Surrogate-model predictions:

Task: estimate the ML-r²SCAN+rVV10 result for melt-quenched amorphous Zr0.68La0.23Hf0.09O1.885 (remark: a learned potential made the glass).
Answer: density 6.0 g/cm³

Task: estimate the ML-r²SCAN+rVV10 result for a Re(0001) coating on Sr-terminated SrHfO3(101) (remark: this method failed a lab check).
Answer: work of separation 1.1 J/m²

Q: What does ML-r2SCAN meta-GGA give for Ni4B3 on a 4H-SiC(000-1) substrate?
A: The interface energy is 1.7 J/m².

Q: What does ML-r²SCAN+rVV10 give for cubic YSbS4 in I-43m?
A: The hole mass is 1.5 m_e.

Q: What does ML-r²SCAN+rVV10 give for an Ir(001) coating on Si-terminated La2SiO5(010) (remark: this method failed a lab check)?
A: The work of separation is 1.3 J/m².

Q: What does ML-r²SCAN+rVV10 with HSE06 band edges give for I at the Se position in rhombohedral InGeSe in R-3m (remark: further charges may be stable)?
A: The transition level above valence band (+1/0) is 0.7 eV.

Task: estimate the ML-r2SCAN meta-GGA result for largely disordered AlV on an a-Al2O3 substrate, interfacial oxygen 2 nm⁻² (remark: a learned potential made the glass; this method failed a lab check).
Answer: effective work function 3.8 eV

Q: What does ML-r²SCAN+U give for Ca2Fe(BO3)2 in R-3m (remark: without LO-TO splitting)?
A: The top optical phonon is 1250 cm⁻¹.

Q: What does ML-r2SCAN meta-GGA give for the (001) face of tetragonal V3Ge4 in I4/mmm?
A: The surface energy is 1.2 J/m².

Q: What does ML-r²SCAN+U give for rhombohedral CrFe3Ni6O12 in R-3c?
A: The mean electron mass is 11 electron masses.

Q: What does ML-r2SCAN meta-GGA give for trigonal LiLaZn2H8 in P-3?
A: The hole mass is 1.0 m_e.

Task: estimate the ML-r2SCAN meta-GGA result for orthorhombic In2IrO6 in Pnnm.
Answer: hole mass 4 m_e